Surrogate-model predictions for possibly hypothetical materials

ML-r2SCAN+rVV10 gives amorphous Ge87Si8Nb5 oxide (remark: a learned potential made the glass) a density of 3.52 g cm⁻³.

ML-r2SCAN+rVV10 gives a-La2O3-HfO2-TiO2 (37 mol% La2O3 and 20.5 mol% TiO2, balance HfO2) (remark: a learned potential made the glass) a density of 6.87 g cm⁻³.

ML-r2SCAN+rVV10 predicts that a-Ge3Se97 (remark: a learned potential made the glass) has a density of 4.18 g cm⁻³.

ML-r2SCAN gives amorphous Zr81Ni14Al5 (remark: a learned potential made the glass) a density of 6.62 g cm⁻³.

ML-r2SCAN+rVV10 gives a-Ge42S43Se15 (remark: a learned potential made the glass) a density of 3.63 g cm⁻³.

ML-r2SCAN+rVV10 predicts that amorphous As20Se63Al17 (remark: a learned potential made the glass) has a density of 4.15 g cm⁻³.

ML-r2SCAN+rVV10 predicts that a-Ta0.76Mg0.24OxNy (N/(N+O) = 0.11) (remark: a learned potential made the glass) has a density of 7.39 g cm⁻³.

ML-r2SCAN gives La91P9 amorphous alloy (remark: a learned potential made the glass) a density of 6.02 g cm⁻³.

ML-r2SCAN+rVV10 gives amorphous In49Sn30Fe21 oxide (remark: a learned potential made the glass) a density of 6.53 g cm⁻³.

ML-r2SCAN gives Al17Co77Zr6 amorphous alloy (remark: a learned potential made the glass) a density of 7.65 g cm⁻³.

ML-r2SCAN+rVV10 predicts that a-Al2O3-BaO-B2O3 (42.5 mol% BaO and 10.2 mol% B2O3, balance Al2O3) (remark: a learned potential made the glass) has a density of 3.70 g cm⁻³.

ML-r2SCAN gives Co10P27Zr63 amorphous alloy (remark: a learned potential made the glass) a density of 6.32 g cm⁻³.

ML-r2SCAN+rVV10 predicts that amorphous Ga15As7Se41Te37 (remark: a learned potential made the glass) has a density of 5.06 g cm⁻³.

ML-r2SCAN+rVV10 predicts that a-Ge39In13Te25Y23 (remark: a learned potential made the glass) has a density of 5.59 g cm⁻³.

ML-r2SCAN+rVV10 predicts that amorphous Sb6Te73S21 (remark: a learned potential made the glass) has a density of 5.25 g cm⁻³.

ML-r2SCAN+rVV10 predicts that amorphous Al73Mo27 oxide (remark: a learned potential made the glass) has a density of 4.08 g cm⁻³.

ML-r2SCAN+rVV10 gives a-Ge6Sb37Te57 (remark: a learned potential made the glass) a density of 5.81 g cm⁻³.

ML-r2SCAN+rVV10 predicts that a-In3Sb15Se82 (remark: a learned potential made the glass) has a density of 4.72 g cm⁻³.

ML-r2SCAN+rVV10 gives a-In42Se49Sn9 (remark: a learned potential made the glass) a density of 5.80 g cm⁻³.

ML-r2SCAN+rVV10 gives a-La0.86Hf0.14O1.57 (remark: a learned potential made the glass) a density of 6.65 g cm⁻³.

ML-r2SCAN gives Co13Fe52Ga29Mo6 amorphous alloy (remark: a learned potential made the glass) a density of 8.10 g cm⁻³.

ML-r2SCAN+rVV10 predicts that amorphous Ge7Te40S53 (remark: a learned potential made the glass) has a density of 3.99 g cm⁻³.

ML-r2SCAN gives Co56Ga24Zr20 amorphous alloy (remark: a learned potential made the glass) a density of 8.09 g cm⁻³.

ML-r2SCAN+rVV10 predicts that amorphous Bi57Ba22Pb21 oxide (remark: a learned potential made the glass) has a density of 7.41 g cm⁻³.